Estimated by a model fitted to DFT

ML-hybrid DFT (HSE06) predicts that the (Ag_Ga–Sn_In) defect complex in CuAu-I ordered InGaAs2 (space group P-4m2, tetragonal) (an ordered alloy) (remark: shallow levels aren't counted) has a (0/-) thermodynamic transition level below the conduction band edge of 0.44 eV. ML-hybrid DFT (HSE06) gives the (Fe_Hf–Zr_Hf) defect complex in polar orthorhombic hafnium oxide (space group Pca21, orthorhombic) (remark: shallow levels aren't counted) a (+/0) thermodynamic transition level below the conduction band edge of 5.19 eV. ML-hybrid DFT (HSE06) predicts that La on Si's site next to a vacancy of Si in beta-Si3N4 (space group P63/m) (remark: shallow levels aren't counted) has a (4-/5-) thermodynamic transition level below the conduction band edge of 1.64 eV.